Q: What does ML-r²SCAN give for LiScGeO₄ (space group P4₁22)?
A: The vibrational free energy at 600 K is -17 meV atom⁻¹.

Q: What does ML-r²SCAN give for TlCuPTeSe₂ (space group P2₁/c)?
A: The vibrational free energy at 600 K is -224 meV atom⁻¹.

Q: What does ML-r²SCAN give for Mg₉In₃O₂ (space group C2/m)?
A: The vibrational free energy at 600 K is -128 meV atom⁻¹.

Task: estimate the ML-r2SCAN+rVV10 result for SnTeS (space group P6₃mc).
Answer: vibrational free energy at 600 K -192 meV atom⁻¹

Task: estimate the ML-r2SCAN+U result for NaNiFeF₆ (space group P3̄1c).
Answer: vibrational free energy at 600 K -83 meV atom⁻¹

Q: What does ML-r²SCAN give for Ni₂₁InTe₂₀ (space group Pm3̄m)?
A: The vibrational free energy at 600 K is -192 meV atom⁻¹.

Q: What does ML-r2SCAN+U give for Ba2UCo2OsO12 (space group P312)?
A: The vibrational free energy at 600 K is -59 meV atom⁻¹.

Q: What does ML-r²SCAN give for BaSn₂O₃ (space group Imma)?
A: The vibrational free energy at 600 K is -134 meV atom⁻¹.

Q: What does ML-r2SCAN+rVV10 give for Ba₈In₃BSb₄S₂₀ (space group P1̄)?
A: The vibrational free energy at 600 K is -168 meV atom⁻¹.

Q: What does ML-r²SCAN give for Mn (space group Im-3m)?
A: The vibrational free energy at 600 K is -147 meV atom⁻¹.

Q: What does ML-r²SCAN give for LiWO2(YO3) (space group P1)?
A: The vibrational free energy at 600 K is -43 meV atom⁻¹.

Q: What does ML-r²SCAN give for PbC2O4 (space group P-1)?
A: The vibrational free energy at 600 K is -18 meV atom⁻¹.

Q: What does ML-r²SCAN give for Li₁₀Mn₄O₉ (space group P4₂/nmc)?
A: The vibrational free energy at 600 K is -25 meV atom⁻¹.

Q: What does ML-r2SCAN+rVV10 give for RbDyS₂ (space group R3̄m)?
A: The vibrational free energy at 600 K is -170 meV atom⁻¹.

Task: estimate the ML-r²SCAN result for SrFeCu₂F₁₂ (space group I422).
Answer: vibrational free energy at 600 K -89 meV atom⁻¹

Q: What does ML-r2SCAN+U+rVV10 give for Ni(NO₃)(O₂) (space group P2/c)?
A: The vibrational free energy at 600 K is -28 meV atom⁻¹.